ordered KTe0.5S1.5 (Pm)
functional: ML-r2SCAN and r2SCAN+rVV10
static dielectric constant: 7

ilmenite KO3Sb
functional: ML-r2SCANh
static dielectric constant: 7